According to ML-HSE06 on a learned potential's paths, interstitial aluminum diffusion in B1 aluminum nitride (ion charge: 3, path: the easiest) has a migration barrier of 1.29 eV.
According to ML-r²SCAN on a learned potential's paths, Au migration by the vacancy mechanism in Mg5Al2Ga3Au5 in P-62m (path: the easiest) has a migration barrier of 1.59 eV.